# Properties predicted by machine learning for known or invented materials (not first-principles results)

With ML-r2SCAN meta-GGA, we obtain for RhHfP (space group Cmcm, no. 63) an estimated E$_{gap}$ of 0.0 eV.

With ML-r2SCAN+rVV10, we obtain for a (001)-oriented C$_{38}$H$_{22}$Br$_2$N$_2$O$_6$Zn surface (space group P$\bar{1}$, no. 2) an ionization energy of 5.7 eV.

With an ML model of a dielectric-dependent hybrid + spin-orbit coupling, we obtain for the interface of LaScO$_3$ with Pb$_{0.5}$Ba$_{0.5}$HfO$_3$, coherently strained to (001)-oriented BaSnO$_3$ (remark: this method failed a lab check) a valence band offset of LaScO$_3$ with respect to Ba$_{0.5}$Pb$_{0.5}$HfO$_3$ of -0.4 eV.

With ML-r2SCAN+rVV10, we obtain for glassy Zn–Te–Se (9 at.% Zn, 40 at.% Te and 51 at.% Se) (remark: a learned potential made the glass) a Young's modulus E of 19 GPa.

With ML-r2SCAN meta-GGA, we obtain for the crystalline Nb$_3$AlN$_4$–HfO$_2$ interface, with 7 interfacial O atoms per nm² (remark: a learned potential made the glass) an unrelaxed work of separation of 4.8 J/m2.

With ML-r2SCAN meta-GGA, we obtain for CoIrB (space group P63mc) an estimated E$_{gap}$ of 0.0 eV.

Calculations on amorphous Hf41Al34Si25 oxynitride with 50% N with ML-r2SCAN with HSE06's shift (remark: a learned potential made the glass; this method failed a lab check) yield an estimated E$_{Tauc}$ of 3.9 eV.

Calculations on Te$_{\mathrm{Sb}}$ in V$_3$SbO$_9$ (space group Cc, no. 9) (at the chemical potential limit most favorable to the defect) with ML-r2SCAN with HSE06 band edges (remark: further charges may be stable) yield a ΔH$_f$ (E$_F$ = E$_{VBM}$ + E$_g$/2) of 0.3 eV.